YW4C5 [P63/mmc], (20-21) surface | ML-r2SCAN | surface energy per unit area 2.97 J m⁻²
tetragonal Mo2MnB2 [P4/mbm, no. 127] | ML-r2SCAN | Drude plasma frequency 3.24 eV
amorphous Hf13.6W10.5La6.8O69 | ML-r2SCAN (remark: a learned potential made the glass) | static relative permittivity 16.1
amorphous Si–Y–Sc–O–N (30.8 at.% Si, 4.6 at.% Y, 3.1 at.% Sc, 38.1 at.% O and 23.4 at.% N) | ML-r2SCAN (remark: a learned potential made the glass) | predicted bandgap with tail states 3.33 eV
hexagonal SrYbSi4N7 [P63mc, no. 186] | ML-r2SCAN | m_h* 2.57 mₑ
Y2ZrO5 [Cmcm] | ML-r2SCAN | ε_∞ 3.67
monoclinic Tl6As3S [C2/m, no. 12], neutral missing S atom, S-rich | ML-r2SCAN | defect formation enthalpy ΔH_f 1.38 eV
triclinic Rb6Nb5W3O18F13 [P-1, no. 2], native O interstitial | ML-r2SCAN with HSE06 band edges (remark: further charges may be stable) | (+/0) thermodynamic transition level above the valence band edge 1.50 eV
rhombohedral Th2ZrTe [R-3m, no. 166], (0001) slab | ML-PBEsol | electron work function 4.09 eV
triclinic ZrCr2Ga4 [P1, no. 1] | ML-r2SCAN | bulk modulus B_0 96 GPa
cubic Mg4TaSbN6 [Fm-3, no. 202], at 300 K | ML-r2SCAN | lattice thermal conductivity κ_pure of isotopically pure material 11.0 W m⁻¹ K⁻¹
Sm on SiGe(110) | ML-r2SCAN | interface energy E_int -2.27 J m⁻²
cubic SrEu2O3 [I4132, no. 214] | ML-HSE06, on the structure from r2SCAN+U | ε_∞ 5.05
tetragonal Mg2ZnSbN [P4/mmm, no. 123], (001) slab | ML-r2SCAN | electron work function 4.44 eV
orthorhombic Cs2Rb3Fe5O10 [Pnnm, no. 58] | ML-r2SCAN+U | predicted VBM–CBM gap 2.95 eV
In0.125Al0.8125Ga0.0625As0.0625P0.9375/Al0.8125Ga0.1875As0.5625P0.4375, (001) orientation, at the in-plane lattice constant of GaAs | ML-HSE06 + SOC (remark: this method failed a lab check) | VBO (In0.125Al0.8125Ga0.0625As0.0625P0.9375 − Al0.8125Ga0.1875As0.5625P0.4375) -0.20 eV